Surrogate-model predictions

{"formula": "hexagonal NaO(10-10) on orthorhombic Zn2SnO4(010) [spinel (110)]", "xc": "ML-predicted r2SCAN+rVV10", "work per unit area to separate the interface into two free surfaces [J/m²]": 1.8}
{"formula": "Fm-3m La(111) on C2/c SrSiO3(10-1)", "xc": "ML-predicted r2SCAN+rVV10", "remark": "this method failed a lab check: work of separation", "work per unit area to separate the interface into two free surfaces [J/m²]": 1}
{"formula": "cubic Si(100) on orthorhombic Bi2TeO5(100)", "xc": "ML-predicted r2SCAN+rVV10", "work per unit area to separate the interface into two free surfaces [J/m²]": 1.8}
{"formula": "orthorhombic P(010) on tetragonal CaO2(001)", "xc": "ML-predicted r2SCAN+rVV10", "work per unit area to separate the interface into two free surfaces [J/m²]": 1.4}
{"formula": "cubic Fe(100) on orthorhombic AuSn4(010)", "xc": "ML-predicted r2SCAN+rVV10", "work per unit area to separate the interface into two free surfaces [J/m²]": 3}
{"formula": "orthorhombic Cu3Sn(001) on rhombohedral NiS(11-20)", "xc": "ML-predicted r2SCAN+rVV10", "work per unit area to separate the interface into two free surfaces [J/m²]": 1.4}
{"formula": "Al(111)/LiYF4(101) interface", "xc": "ML-predicted r2SCAN+rVV10", "remark": "this method failed a lab check: a work of adhesion's change between two substrates", "reversible work per unit area to separate the interface into two free surfaces [J/m²]": 0.4}
{"formula": "Im-3m Ta(100) on Immm Na2PtO2(001)", "xc": "ML-predicted r2SCAN+rVV10", "remark": "this method failed a lab check: work of separation", "work per unit area to separate the interface into two free surfaces [J/m²]": 1.5}
{"formula": "tetragonal SnO2(110) on monoclinic Ba3P14(010)", "xc": "ML-predicted r2SCAN+rVV10", "work per unit area to separate the interface into two free surfaces [J/m²]": 1.3}
{"formula": "trigonal Co2AlSi2(0001) on orthorhombic PdGe(111)", "xc": "ML-predicted r2SCAN+rVV10", "work per unit area to separate the interface into two free surfaces [J/m²]": 2.4}
{"formula": "tetragonal Ni3P(110) on cubic Ir(100)", "xc": "ML-predicted r2SCAN+rVV10", "work per unit area to separate the interface into two free surfaces [J/m²]": 4}
{"formula": "cubic TiIr3(111) on fcc Cu(110)", "xc": "ML-predicted r2SCAN+rVV10", "work per unit area to separate the interface into two free surfaces [J/m²]": 3.7}
{"formula": "Cd(0001) on BN(0001) (layered boron nitride structure)", "xc": "ML-predicted r2SCAN+rVV10", "remark": "this method failed its lab check", "reversible work per unit area to separate the interface into two free surfaces [J/m²]": 0.3}
{"formula": "Pm-3m YB6(110) on P213 ZrOS(110)", "xc": "ML-predicted r2SCAN+rVV10", "remark": "this method failed a lab check: work of separation", "work per unit area to separate the interface into two free surfaces [J/m²]": 1.6}
{"formula": "tetragonal TiAl(101) on cubic NbO(100)", "xc": "ML-predicted r2SCAN+rVV10", "work per unit area to separate the interface into two free surfaces [J/m²]": 3.6}
{"formula": "Fm-3m Li2S(110) on I41/a SrAu2O4(110)", "xc": "ML-predicted r2SCAN+rVV10", "work per unit area to separate the interface into two free surfaces [J/m²]": 1.6}
{"formula": "cubic Fe(110) on cubic V3Ge(111)", "xc": "ML-predicted r2SCAN+rVV10", "work per unit area to separate the interface into two free surfaces [J/m²]": 4.4}
{"formula": "trigonal TiSe2(0001) on rhombohedral Ba2NF(0001)", "xc": "ML-predicted r2SCAN+rVV10", "remark": "this method failed a lab check: work of separation", "work per unit area to separate the interface into two free surfaces [J/m²]": 0.5}
{"formula": "Zr(0001)/Mo2C(110) interface", "xc": "ML-predicted r2SCAN+rVV10", "remark": "this method has passed no lab check, and failed one on pairs that react", "reversible work per unit area to separate the interface into two free surfaces [J/m²]": 4.8}
{"formula": "Sr(001)/WSi2(101) interface", "xc": "ML-predicted r2SCAN+rVV10", "remark": "this method has passed no lab check, and failed one on pairs that react", "reversible work per unit area to separate the interface into two free surfaces [J/m²]": 2.2}
{"formula": "hexagonal WN(10-10) on cubic V3Sn(111)", "xc": "ML-predicted r2SCAN+rVV10", "work per unit area to separate the interface into two free surfaces [J/m²]": 3.4}
{"formula": "P4/mmm PdHg(110) on Pm-3m FeNi3(111)", "xc": "ML-predicted r2SCAN+rVV10", "work per unit area to separate the interface into two free surfaces [J/m²]": 3}
{"formula": "tetragonal InBi(001) on tetragonal Zr3Te(100)", "xc": "ML-predicted r2SCAN+rVV10", "work per unit area to separate the interface into two free surfaces [J/m²]": 1.9}
{"formula": "hexagonal K3Sb(10-11) on orthorhombic SiSe2(110)", "xc": "ML-predicted r2SCAN+rVV10", "work per unit area to separate the interface into two free surfaces [J/m²]": 0.4}
{"formula": "cubic Ta3Al2C(100) on A15 Cr3Si(100)", "xc": "ML-predicted r2SCAN+rVV10", "work per unit area to separate the interface into two free surfaces [J/m²]": 4.7}
{"formula": "hexagonal YSi2(10-11) on hexagonal LaGa2(0001)", "xc": "ML-predicted r2SCAN+rVV10", "work per unit area to separate the interface into two free surfaces [J/m²]": 2.1}
{"formula": "Pnma Ni2Si(100) on Fm-3m HfN(100)", "xc": "ML-predicted r2SCAN+rVV10", "work per unit area to separate the interface into two free surfaces [J/m²]": 3.6}
{"formula": "trigonal IrGe4(0001) on 4H SiC(0001)B", "xc": "ML-predicted r2SCAN+rVV10", "remark": "this method failed a lab check: work of separation", "work per unit area to separate the interface into two free surfaces [J/m²]": 3.4}
{"formula": "I41/amd TiO2(112) on Fd-3m MgSc2S4(100)", "xc": "ML-predicted r2SCAN+rVV10", "work per unit area to separate the interface into two free surfaces [J/m²]": 1.2}
{"formula": "orthorhombic Ca3SiO(110) on hexagonal InGaO3(10-10)", "xc": "ML-predicted r2SCAN+rVV10", "work per unit area to separate the interface into two free surfaces [J/m²]": 1.6}
{"formula": "trigonal Co2AlSi2(01-11) on fluorite-type PtIn2(110)", "xc": "ML-predicted r2SCAN+rVV10", "work per unit area to separate the interface into two free surfaces [J/m²]": 2.1}
{"formula": "α-Co2Si(001) on cubic Mo3Ga(110)", "xc": "ML-predicted r2SCAN+rVV10", "work per unit area to separate the interface into two free surfaces [J/m²]": 5}